Machine-learning estimates, not calculations

ML-predicted HSE06 gives interstitial Be next to interstitial N in w-AlN (remark: shallow levels aren't counted) a transition level below conduction band (+2/+1) of 4.74 eV.